Machine-learning estimates for known or invented materials (not calculations)

compound  symmetry  theory  remark  result
K21Rb3Nb8Te16Se16  I41/a  ML-HSE  -  estimated band gap 2.15 eV
interface of Hg0.25Cd0.5625Mg0.1875Te with CdSeTe (Te fraction 0.9375), (001) orientation, at the in-plane lattice constant of Hg0.5Cd0.5Te  -  ML-HSE06+SOC  this method failed a lab check  hole barrier from the first layer into the second 0.02 eV